Rough figures, taken from calculations and perturbed at random

approximate HSE06 hybrid DFT run on 3C-silicon carbide (F-43m), Al atom occupying a Si lattice site adjacent to an Al atom occupying a Si lattice site (remark: Al_Si(0) may not be converged) finished: binding energy (positive if they attract) (Al_Si(-1) + Al_Si(0) → Al_Si–Al_Si(-1)) = -0.1 eV
approximate HSE06 hybrid DFT run on CuAu-I ordered In0.5Ga0.5As (P-4m2), Zn atom occupying a Ga lattice site adjacent to the Ga vacancy, alloy in an ordered configuration (remark: Zn_Ga–v_Ga(-2) is lower with its parts further apart; the host may rearrange around Zn_Ga–v_Ga(-2); Zn_Ga–v_Ga can rearrange into a lower defect; v_Ga can rearrange into a lower defect) finished: binding energy (positive if they attract) (Fermi level at the conduction band's bottom) = -0.16 eV